According to ML-r2SCAN, LaNiZn11 (R-3) has an ε2^inter(1.5 eV) of 31.
At the ML-r2SCAN level, Zr4GeAs2 (I4/mcm, #140) shows an ε2^inter(1.5 eV) of 21.
At the ML-r2SCAN level, BaPt3Te2 (P6/mmm, #191) shows an ε2^inter(1.5 eV) of 15.
According to ML-r2SCAN, TiV3Ga2C2 (P3m1, #156) has an ε2^inter(1.5 eV) of 22.
According to ML-r2SCAN, Sr28Si22P7Pt4 (Pmm2, #25) has an ε2^inter(1.5 eV) of 8.
At the ML-r2SCAN level, Sr2Ir7P6 (P-42_1m, #113) shows an ε2^inter(1.5 eV) of 16.
At the ML-r2SCAN level, Hf2PdAl8 (P4/mmm) shows an ε2^inter(1.5 eV) of 23.
According to ML-r2SCAN, BaCa3Ni2Au2 (C2/m) has an ε2^inter(1.5 eV) of 18.
According to ML-r2SCAN, MgCu3Ge2 (C2/m, #12) has an ε2^inter(1.5 eV) of 22.
At the ML-r2SCAN level, KLiC12 (P6/mmm) shows an ε2^inter(1.5 eV) of 0.8.
According to ML-r2SCAN, TbSiAsO (P4/nmm, #129) has an ε2^inter(1.5 eV) of 3.4.
According to ML-r2SCAN, BaIr2In2 (P4/nmm, #129) has an ε2^inter(1.5 eV) of 26.
At the ML-r2SCAN level, CaLa2Pd4Ga3 (P-4m2, #115) shows an ε2^inter(1.5 eV) of 17.
At the ML-r2SCAN level, BaAu2Sb3 (Cmcm) shows an ε2^inter(1.5 eV) of 23.
At the ML-r2SCAN level, Ba2PtGa3Zr4 (P-4m2, #115) shows an ε2^inter(1.5 eV) of 21.
At the ML-r2SCAN level, SrTiRhGe2 (I-4m2, #119) shows an ε2^inter(1.5 eV) of 18.
According to ML-r2SCAN, Y2Ir3Si (R-3m, #166) has an ε2^inter(1.5 eV) of 26.
At the ML-r2SCAN level, TmIn2B2C (I4/mmm, #139) shows an ε2^inter(1.5 eV) of 19.
At the ML-r2SCAN+rVV10 level, Ra2Sr8CaGeO8 (P-31m, #162) shows an ε2^inter(1.5 eV) of 4.0.
At the ML-r2SCAN level, Zn2Ni3Si (P6_3/mmc, #194) shows an ε2^inter(1.5 eV) of 25.
According to ML-r2SCAN, BaRh2Cu3 (Cmcm) has an ε2^inter(1.5 eV) of 26.
According to ML-r2SCAN, SrCa2Al7Co2Ag6 (I4/mmm, #139) has an ε2^inter(1.5 eV) of 21.
According to ML-r2SCAN, Sr3Fe3Ni7As8P2 (P-6m2, #187) has an ε2^inter(1.5 eV) of 21.
At the ML-r2SCAN level, MoRh2Ge2 (Cmmm) shows an ε2^inter(1.5 eV) of 27.